# Values estimated by a neural network for known or invented materials (not first-principles results)

Calculations on Zn4MnTe5 [Cm] with ML-r²SCAN yield a Poisson coefficient of 0.311.

Calculations on CaSc2S4 [Cmcm] with ML-r²SCAN yield a Poisson coefficient of 0.270.